Task: estimate the ML-DFT-r2SCAN result for GaInLa (P63mc).
Answer: single-crystal elastic constant C44 54 GPa

Task: estimate the ML-DFT-r2SCAN result for HgMgO4Zn2 (I-42m).
Answer: largest effective transverse piezoelectric coefficient of a clamped film 1.1 C m⁻²

Task: estimate the ML-r2SCAN+rVV10 result for the I41/amd BaCu2O2 (100)/Pmn21 Cu2CdSiSe4 (010) interface.
Answer: closest atomic contact across the interface 1.9 Å

Q: What does ML-r2SCAN+rVV10 give for As2P7Pd16SrTe14 (P1)?
A: The D_calc is 7.6 g/cm³.

Task: estimate the ML-DFT-r2SCAN result for Al6BrCs3H12Se4 (P63mc) (at 300 K).
Answer: constant-volume heat capacity 1.2 MJ/(m³ K)

Q: What does ML-DFT-r2SCAN give for GeNbRu6 (P4/mmm)?
A: The ratio of bulk to shear moduli (K/G) is 2.2.

Task: estimate the ML-r2SCAN and r2SCAN+rVV10 result for BiSbS4 (P2/m).
Answer: sub-bandgap reflectance 0.26

Task: estimate the ML-DFT-r2SCAN result for Ag2FeGa3 (C2).
Answer: smallest principal value of unscreened ħω_p 2.5 eV